1L WSi2N4 contacted by ZrSiTe by ML-r2SCAN+rVV10 → unrelaxed work of adhesion 0.29 J m⁻²
ZnLa3SbTe7 (space group P2_1, monoclinic) by ML-r2SCAN+rVV10 → m_e* 0.61 mₑ
Ag7In10S19 (space group C2, monoclinic) by ML-GW (G0W0@r2SCAN) → predicted band gap E_g 0.39 eV
Na3TaS4 (space group I-43m), S migration by the interstitial mechanism, path: the easiest by ML-r2SCAN+rVV10 on a learned potential's paths → migration barrier 0.48 eV
FeCo3ScYGe4 (001) (space group Pmm2, orthorhombic) by ML-DFT-r2SCAN → E_surf 1.37 J m⁻²
Ag(F) alloy at 600 K by ML-DFT-r2SCAN → grain-boundary segregation free energy ΔG_seg -0.61 eV
perovskite VNdO3 (121) by ML-RPBE → DFT-RPBE CO adsorption energy -0.61 eV
amorphous Hf0.67Si0.2Bi0.13O1.935 by ML-r2SCAN with HSE06's shift (remark: a learned potential made the glass; this method failed a lab check) → predicted optical gap E_opt from Tauc extrapolation 4.65 eV
Ti7SnO11 (space group Fmmm) by ML-DFT-HSE06 → predicted band gap E_g 0.21 eV
Sr2IrZn3Ge4 (space group P-4m2) by ML-DFT-PBEsol → resistivity ρ at 300 K 28.4 μΩ-cm
La3Sn7/GaN (0001) interface by ML-DFT-r2SCAN → interface energy 0.96 J m⁻²
amorphous Ge0.5As0.21Se0.29 by ML-r2SCAN+rVV10 (remark: a learned potential made the glass) → mass per unit volume 4.91 g/cm^3